Estimated by a model fitted to DFT

Task: estimate the ML-r²SCAN+rVV10 result for Im-3m Li(110) on Fm-3m KH(110) (remark: this method failed a lab check: work of separation).
Answer: work of separation 0.54 J/m2

Q: What does ML-r²SCAN+rVV10 give for tetragonal Ca4As2O(103) with a c-BN(110) overlayer?
A: The work of separation is 0.88 J/m2.

Q: What does ML-r²SCAN+rVV10 give for chalcopyrite MgGeAs2(100) with a cubic CaS(100) overlayer?
A: The work of separation is 0.71 J/m2.

Q: What does ML-r²SCAN+rVV10 give for monoclinic Ni3Sn4(001) with a cubic La(111) overlayer?
A: The work of separation is 2.44 J/m2.

Q: What does ML-r²SCAN+rVV10 give for hexagonal MgB2(10-10) with a hexagonal MnBi(10-10) overlayer?
A: The work of separation is 2.42 J/m2.

Q: What does ML-r²SCAN+rVV10 give for cubic RbAu(110) with a tetragonal TiAl(001) overlayer (remark: this method failed a lab check: work of separation)?
A: The work of separation is 1.74 J/m2.

Task: estimate the ML-r²SCAN+rVV10 result for trigonal TiSe2(0001) with a fcc Pd(111) overlayer.
Answer: work of separation 1.42 J/m2

Q: What does ML-r²SCAN+rVV10 give for cubic GeTe(111) with a rhombohedral KPrO2(0001) overlayer?
A: The work of separation is 0.48 J/m2.

Q: What does ML-r²SCAN+rVV10 give for α-Ga(111) with a fcc Ag(111) overlayer?
A: The work of separation is 1.78 J/m2.

Task: estimate the ML-r²SCAN+rVV10 result for monoclinic Nb2O5(100) with a rhombohedral RbLuO2(0001) overlayer.
Answer: work of separation 0.62 J/m2

Q: What does ML-r²SCAN+rVV10 give for P4/mmm CoPt(100) on Pmn21 WTe2(001)?
A: The work of separation is 1.37 J/m2.

Q: What does ML-r²SCAN+rVV10 give for orthorhombic CaCl2(100) with a tetragonal ZrAl3(001) overlayer (remark: this method failed a lab check: work of separation)?
A: The work of separation is 0.47 J/m2.

Task: estimate the ML-r²SCAN+rVV10 result for tetragonal Ba4Sb2O(001) with a tetragonal ZrSiSe(001) overlayer (remark: this method failed a lab check: work of separation).
Answer: work of separation 0.56 J/m2

Q: What does ML-r²SCAN+rVV10 give for hexagonal Ru2B3(10-10) with an orthorhombic IrSi(010) overlayer?
A: The work of separation is 3.81 J/m2.

Q: What does ML-r²SCAN+rVV10 give for half-Heusler YNiSb(110) with a cubic Fe(100) overlayer (remark: this method failed a lab check: work of separation)?
A: The work of separation is 2.6 J/m2.

Task: estimate the ML-r²SCAN+rVV10 result for tetragonal AlInAs2(112) [zincblende (110)] with a hexagonal Zr(0001) overlayer (remark: this method failed a lab check: work of separation).
Answer: work of separation 2.41 J/m2

Task: estimate the ML-r²SCAN+rVV10 result for bcc W(110) with a TiSi2(010) (Fddd) overlayer.
Answer: work of separation 4.2 J/m2

Task: estimate the ML-r²SCAN+rVV10 result for orthorhombic NdGaO3(001) with a cubic CeO2(110) overlayer.
Answer: work of separation 1.84 J/m2

Task: estimate the ML-r²SCAN+rVV10 result for antifluorite Mg2Si(111) with a rhombohedral CdCl2(0001) overlayer.
Answer: work of separation 0.28 J/m2

Q: What does ML-r²SCAN+rVV10 give for Fm-3m Ag(110) on Fm-3m LiI(111) (remark: this method failed a lab check: work of separation)?
A: The work of separation is 0.6 J/m2.

Task: estimate the ML-r²SCAN+rVV10 result for hexagonal NbN(10-10) with an orthorhombic CrB(021) overlayer.
Answer: work of separation 4.51 J/m2

Task: estimate the ML-r²SCAN+rVV10 result for cubic AlP(111)A with a cubic GaP(111)B overlayer.
Answer: work of separation 2.9 J/m2

Task: estimate the ML-r²SCAN+rVV10 result for monoclinic NbTe2(10-1) with a cubic Cu3Au(100) overlayer.
Answer: work of separation 1.3 J/m2

Task: estimate the ML-r²SCAN+rVV10 result for tetragonal Si3Ge(110) [diamond structure (100)] with a cubic GaAs(100) overlayer.
Answer: work of separation 3.2 J/m2

Task: estimate the ML-r²SCAN+rVV10 result for tetragonal TiGa3(001) with a fcc Pd(111) overlayer.
Answer: work of separation 4.23 J/m2

Q: What does ML-r²SCAN+rVV10 give for orthorhombic CsPbBr3(010) with a tetragonal Sr2Nb5O9(001) overlayer (remark: this method failed a lab check: work of separation)?
A: The work of separation is 0.95 J/m2.

Task: estimate the ML-r²SCAN+rVV10 result for I41md NbAs(001) on P-3m1 SiTe2(10-10).
Answer: work of separation 3.05 J/m2

Task: estimate the ML-r²SCAN+rVV10 result for corundum-type Mg4Nb2O9(0001) with a hexagonal BN(0001) overlayer.
Answer: work of separation 0.48 J/m2

Q: What does ML-r²SCAN+rVV10 give for orthorhombic SrNbO3(101) with a B2 ErMg(100) overlayer?
A: The work of separation is 3.06 J/m2.

Task: estimate the ML-r²SCAN+rVV10 result for MAX-phase Zr2InN(0001) with a tetragonal Ti2N(111) overlayer.
Answer: work of separation 3.83 J/m2

Q: What does ML-r²SCAN+rVV10 give for tetragonal Cr5B3(001) with a tetragonal Pd4Se(100) overlayer?
A: The work of separation is 4.94 J/m2.

Task: estimate the ML-r²SCAN+rVV10 result for cubic YPt3(100) with a hexagonal WB2(10-12) overlayer.
Answer: work of separation 4.61 J/m2